Properties predicted by machine learning for known or invented materials

| Formula | Theory | Remark | Band offset CBM(second layer) − CBM(first layer) [eV] |
|---|---|---|---|
| interface of GaAsSb (Sb content 18.75%) with In0.25Ga0.75As0.25Sb0.75, (001) orientation, at the in-plane lattice constant of GaAs | ML-HSE06 + SOC | this method failed a lab check | 0.01 |
| interface of Zn0.1875Cd0.5625Mg0.25Te with In0.5Al0.5P0.4375Sb0.5625, (110) orientation, at the in-plane lattice constant of MgTe | ML-HSE06 + SOC | this method failed a lab check | -0.55 |
| interface of ZnMgS (Zn content 31.25%) with AlPSb (Sb content 31.25%), (001) orientation, at the in-plane lattice constant of Zn0.375Cd0.625Se | ML-HSE06 + SOC | this method failed a lab check | -0.32 |
| interface of InGaAs (In content 87.5%) with InAsP (P content 81.25%), (001) orientation, at the in-plane lattice constant of InP | ML-HSE06 + SOC | this method failed a lab check | 0.37 |
| interface of In0.375Ga0.625As0.8125Sb0.1875 with InAlAs (In content 56.25%), (001) orientation, at the in-plane lattice constant of GaAs | ML-HSE06 + SOC | this method failed a lab check | 0.31 |
| interface of ZnSeTe (Te content 37.5%) with In0.6875Ga0.3125As0.125P0.875, (001) orientation, at the in-plane lattice constant of InP | ML-HSE06 + SOC | this method failed a lab check | -0.47 |
| interface of In0.0625Al0.6875Ga0.25Sb with In0.6875Al0.3125As0.125P0.875, (001) orientation, at the in-plane lattice constant of AlAs0.125Sb0.875 | ML-HSE06 + SOC | this method failed a lab check | -0.67 |
| interface of Ge with Hg0.1875Zn0.5Mg0.3125S, (001) orientation, at the in-plane lattice constant of Si0.75Ge0.25 | ML-HSE06 + SOC | this method failed a lab check | -0.21 |
| In0.6875Ga0.3125As/InAs on GaSb(001) | ML-HSE06 + SOC | this method failed a lab check | -0.01 |
| interface of Hg0.25Cd0.75Se0.0625Te0.9375 with CdSeTe (Te content 87.5%), (001) orientation, at the in-plane lattice constant of CdTe | ML-HSE06 + SOC | this method failed a lab check | 0.27 |
| interface of Hg0.3125Zn0.6875Se0.875Te0.125 with AlSb, (001) orientation, at the in-plane lattice constant of CdS0.75Te0.25 | ML-HSE06 + SOC | this method failed a lab check | 1.06 |
| interface of InGaAs (In content 50%) with ZnCdS (Zn content 37.5%), (001) orientation, at the in-plane lattice constant of InP | ML-HSE06 + SOC | this method failed a lab check | 0.27 |